Note: every value here is a machine-learned estimate of the named method's result; none was calculated or measured. Some random noise has been added.

Evaluating the relaxed work of separation (impurity left on the energetically preferred surface) for Ta2O5(100) (B-type pentoxide structure) covered first with O impurities at 8.4e14 cm⁻² and then with Sb(0001) (remark: not checked against measurements) with surrogate r2SCAN gives 0.08 J/m².
Based on surrogate HSE06, the interstitial trapping energy (energy before capture minus energy after, neutral charge states throughout) for the O_i defect trapped by a complex of one vacancy and three Te on adjoining lattice sites in Ge (Fd-3m) is estimated at about 0.6 eV.
The surrogate r2SCAN value of the bulk-to-interface segregation energy for a single B atom replacing Ge where Bi meets Ge(001) (remark: an idealized interface) is -0.1 eV.
As for the Zr_i defect bound to the S4V cluster in Si (remark: all defects neutral), the stepwise interstitial binding energy with surrogate HSE06 comes out at about 1.85 eV.
